Estimates, from a fitted model

Columns: ML-estimated formation enthalpy [eV per atom]; ML-estimated bulk modulus [gigapascals]; ML-estimated characteristic Debye temperature [kelvins]; ML-estimated atomic volume Ω [Å³ per atom]
BaFePO4F is -2.85 77 400 13.43
Ag5Pt is -0.02 132 240 16.57
Yb4Ge3 is -0.82 63 210 24.0
LiN is -0.33 47.1 580 9.28
Zn(PSe3)2 is -0.29 18.7 160 26.1
lead(IV) sulfide (#139) is -0.36 56 200 23.6
GdPd5 is -0.50 147 270 17.11
R-3 MoCl6 is -0.87 11.6 170 25.7
RbAg4Se3 is -0.41 36.5 150 24.4
ZrSnC is -0.62 130 370 17.08
Ni3O5 is -0.97 158 500 9.44
BaP13 is -0.25 23.9 290 22.1
Be4Ge2Bi2WO14 is -2.20 92 400 12.12
Eu3Te4 is -1.72 42.5 170 32.6
Ge4Pd13 is -0.48 175 290 14.42
Sn3SeO6 is -1.65 112 360 14.32
Fe2PbO6 is -1.24 156 420 11.26
Ag2CuTiO4 is -1.48 108 290 12.66
Cd0.1Ca0.9O is -3.09 116 580 13.82
Dy0.05Y0.95Mg is -0.13 43.7 290 27.5
Pd2TiIn is -0.57 142 240 16.29
Ta3Al is -0.16 202 240 17.35
BeMn2O4 is -2.33 172 600 9.68
Ba3Cu is -0.02 10.3 110 49.2